At the ML-r2SCAN with HSE06 band edges level, a Br-for-Se substitution in FeSbSe (space group P21/c, #14) (in the growth that favours it most) (remark: further charges may be stable) shows a defect formation energy at mid-gap of 1.42 eV.

At the ML-DFT (r2SCAN) level, Sc3ReO7 (space group C2221, #20) (at 300 K) shows a lattice thermal conductivity κl in the absence of isotopic disorder of 3.5 W/(m·K).